crystal & space group & case & theory & surface energy [J/m^2] \\
\hline
YFeO2(01-12) surface & R-3m, no. 166 & - & ML-r2SCAN & 0.7 \\
pachnolite (NaCaAlF6·H2O) & - & (3 1 1) slab & ML-r2SCAN & 0.6 \\
TlCdCl3(0 0 1) surface & Pnma, no. 62 & - & ML-r2SCAN+rVV10 & 0.3 \\
MgNiHfO4(1 0 0) surface & Pnma, no. 62 & - & ML-r2SCAN+U & 1.2 \\
Mn2Si3Sb3Ru4(1 1 1) surface & P2/m, no. 10 & - & ML-r2SCAN & 1.2 \\
Sc3Y2Mg3 & P63/mcm & (11-20) surface & ML-r2SCAN & 1.0 \\
PbSe2 & I4/mcm & (114) surface & ML-r2SCAN & 0.3 \\
YMn2H & C2 & (112) surface & ML-r2SCAN & 1.3 \\
Zr4GaPt7(1 0 0) surface & I-4m2, no. 119 & - & ML-r2SCAN & 1.8 \\
ZrTi2Mn3(10-11) surface & R3m, no. 160 & - & ML-r2SCAN & 2.0 \\
Sc4BSb(0 0 1) surface & C2/m, no. 12 & - & ML-r2SCAN & 0.9 \\
Sr2La2Sc2O7S(0 1 0) surface & Cm, no. 8 & - & ML-r2SCAN & 1.2 \\
Cu5Al5SiO12(1 0 0) surface & Pm, no. 6 & - & ML-r2SCAN & 1.1 \\
Ba3Bi2O5Te(1 0 3) surface & P4/mmm, no. 123 & - & ML-r2SCAN & 0.5 \\
TiFe7(1 1 1) surface & P4/mmm, no. 123 & - & ML-r2SCAN+rVV10 & 2.8 \\
VS[BS2F(SH)](-1 1 1) surface & P-1, no. 2 & - & ML-r2SCAN+U+rVV10 & 0.2 \\